Rough figures, taken from calculations and perturbed at random

The S_O–S_O center in monoclinic HfO2 was studied in approximate HSE06 (remark: S_O–S_O(+6) may not be converged; the host may rearrange around S_O–S_O(+6); a level of S_O–S_O may be missing), where its transition level above valence band (+6/+4) equals 0.77 eV. The P_C–As_C center in cubic diamond (C) was studied in approximate HSE06 (remark: As_C–P_C(-1) has rearranged away from the named sites; the host may rearrange around As_C–P_C(-1)), where its binding energy (positive if they attract) (As_C(0) + P_C(0) + e⁻ → As_C–P_C(-1)) equals 3.15 eV.